Predictions of a model fitted to DFT (not simulated directly):

We ran ML-r²SCAN on tetragonal Pd4Si2Tm (#136) and found that its bulk modulus K is 163 GPa.